Estimates, from a fitted model

For each compound: ML-estimated volume per atom [Å³ per atom]; ML-estimated Young's modulus [GPa]
Ag4MgN2O8 (space group No. 14), 12.7 39.1
LaDySe0.12S2.88, 24 88
BrHg2O (space group No. 15), 22 33.8
Cl2N4O5Ti6, 13.6 125
Br4CoK2, 33 17.9
CdCs2Se2Te6, 37 24.6
BNi3Tb, 12.5 187
NaNdAs0.04P1.96H2CO7, 12.0 66
B5BaNa2Se12Ta, 24 29.6
H22In2O23Se3, 10.0 30.8
Cs2In6Si3Te14, 36 26.4
Hf5Re24, 15.9 314
EuPdIn2 (space group Cmcm), 23 71
CdH8C4SClO, 11.5 17.7
CaMg0.89Cd0.11Si2O6, 11.1 170
NdNi0.45BPd2.55 (space group No. 221), 14.7 121
AlCu4Yb, 14.9 123
Ba3Be2O5 (space group No. 14), 15.7 100
Ge3Ir2, 16.1 180
Ba0.75NaCd0.25SbSe3, 29 36.6
LiN2NaO4 (space group No. 22), 12.4 32.3
TiTa4S8, 18.1 143
Hf0.59Sc0.41, 23 103
AgCr2Li4O10Sc, 11.7 77